Estimates, from a fitted model

Each compound, then its ML-estimated electronic permittivity
Al2FeS4 [Fd-3m] is 6.2
Ba3Hf2F14 is 2.32
La3Sc2Mn3P3O6 is 6.9
NaAl3F10 is 1.81
potassium hexafluoroiodate (KIF6) is 2.41
Al0.2277B0.0023In0.02Ga0.75N is 4.85
Al0.58In0.42N is 4.90
LaIn4As12 is 15.5
PbZr0.7Mo0.3N3 is 8.3
RbBiRu is 10.6
Sm4Mo4I2O21 is 4.29
S0.9Se0.1 [P3121] is 5.2
TlYbS2 is 7.0
Na0.95K0.05N3 is 2.47
Ca0.99Sr0.01F2 is 2.05
LiHgCl3 is 3.28
RuBrO4 is 6.7
Bi2MgO4 is 4.86
MgZr3I14 is 5.1
Ca2ZnAs2 is 8.9
NaNbSiO5 is 3.60